Estimated by a model fitted to DFT

ML-estimated r2SCAN gives Cr migration by the vacancy mechanism in SiC (P63mc) (4H, on Si's site, paired with a vacancy of Si, charge -2) a migration barrier of 3.77 eV.
ML-r2SCAN gives nickel migration by the interstitial mechanism in Y2O3 (Ia-3) (bixbyite, charge +1) a long-range migration barrier of 0.92 eV.
ML-estimated HSE06 predicts that P(i)^-1 in GeO2 (rutile) has a migration enthalpy of 1.57 eV.